A fitted model's guesses

ML-hybrid DFT (HSE06) run on Ga2Si62GeRu2 in #44 finished: ion-clamped dielectric constant = 12.4
ML-DFT (r2SCAN) run on Be2C in Fm-3m finished: ion-clamped dielectric constant = 6.74
ML-HSE06, on the structure from r²SCAN run on V7Ga8LuO24 in #164 finished: ion-clamped dielectric constant = 4.49
ML-r²SCANh run on Al3O6B in #176 finished: ion-clamped dielectric constant = 2.68
ML-DFT (r2SCAN) run on Ga2Sr2SiO7 in #187 finished: electronic contribution to the dielectric constant from r2SCAN = 3.03
ML-DFT (r2SCAN) run on Tl3RbO5 in #62 finished: electronic contribution to the dielectric constant from r2SCAN = 5.88
ML-hybrid DFT (HSE06) run on calcium pyrosulfate (CaS2O7) in #2 finished: ion-clamped dielectric constant = 2.10
ML-hybrid DFT (HSE06) run on CaS6F2 in #2 finished: ion-clamped dielectric constant = 3.90
ML-r²SCANh run on tin niobate (SnNb2O6) in #8 finished: ion-clamped dielectric constant = 5.44
ML-hybrid DFT (HSE06) run on Ag2ThP2 in #19 finished: ion-clamped dielectric constant = 15.4
ML-hybrid DFT (HSE06) run on NaRbGeO3 in #33 finished: ion-clamped dielectric constant = 2.60
ML-hybrid DFT (HSE06) run on RbCdAuS2 in Cmme finished: ion-clamped dielectric constant = 4.74